Estimates, from a fitted model

Columns: ML-estimated static dielectric constant ε(0); ML-estimated ΔH_f [eV atom⁻¹]; ML-estimated room-temperature thermal conductivity [W/m·K]; ML-estimated bulk modulus K [gigapascals]
Al0.92In0.08N | 9.6 -1.50 22.2 197
Sr3NdTa3O12 | 28.1 -3.38 1.27 126
Ba0.92Mn0.08F2 | 8.5 -4.06 2.47 60
Ca0.84Sr0.16MnO3 | 37.3 -2.58 2.77 180
Be0.56Mg0.44O | 8.7 -3.13 35.0 182
NiSbO3 | 14.2 -1.43 5.0 137
As2BaO7Rb2 | 8.9 -2.15 1.37 38.6
CaNa2Nb2O7 | 34.6 -2.85 1.66 99